# ML estimates for possibly hypothetical materials (not first-principles results)

Task: estimate the ML-r2SCAN result for a TaSn2/GaSb(110) Schottky junction.
Answer: interfacial energy σ 0.83 J/m²

Q: What does ML-r2SCAN give for a Rh2Ge/Ga2AsSb(001) Schottky junction?
A: The interfacial energy σ is 0.50 J/m².

Q: What does ML-r2SCAN give for Pd2Ga on AlN(0001)?
A: The interfacial energy σ is 2.17 J/m².

Q: What does ML-r2SCAN give for a ScAl3/AlN(10-10) Schottky junction?
A: The interfacial energy σ is 1.88 J/m².

Q: What does ML-r2SCAN give for a CrSi/AlGaN2(10-10) Schottky junction?
A: The interfacial energy σ is 2.31 J/m².

Task: estimate the ML-r2SCAN result for a TaTe2/diamond(110) Schottky junction.
Answer: interfacial energy σ 4.21 J/m²

Q: What does ML-r2SCAN give for a Bi/Cd2SeTe(110) Schottky junction?
A: The interfacial energy σ is 0.47 J/m².

Q: What does ML-r2SCAN give for a V2C/AlAs(001) Schottky junction?
A: The interfacial energy σ is 1.74 J/m².